Machine-learning estimates, not calculations

wurtzite AlN (space group P63mc), complex of Y replacing an Al atom and an extra, interstitial C atom / estimated HSE06 (remark: shallow levels aren't counted) / ε(+1/0) − E_V 2.37 eV